# Output of a DFT surrogate for materials that may not exist

[ML-r²SCAN] Zr2TiN2 (C2/m), neutral N vacancy, N-rich: E_f = 4.1 eV